Estimated by a model fitted to DFT

4H-SiC, F on the C sublattice directly beside F on the C sublattice; ML-predicted HSE06 (remark: shallow levels aren't counted); transition level above valence band (0/-1) 3.11 eV
alpha-quartz SiO2, Ag at a site normally held by Si in the first coordination shell of Al on the Si sublattice; ML-HSE06 (remark: shallow levels aren't counted); transition level above valence band (0/-1) 1.72 eV